Learned estimates of DFT results (not calculations):

ML-r2SCAN+rVV10 run on amorphous Si68La13Ni11B8 oxynitride with 77% N (remark: a learned potential made the glass) finished: density = 3.71 g/cm³